Estimates for ideal, clean interfaces

R-3c TeO3(01-12) on R-3c Cr2O3(01-12) by estimated r²SCAN+rVV10 => work per unit area to separate the interface into two free surfaces 2.12 J/m2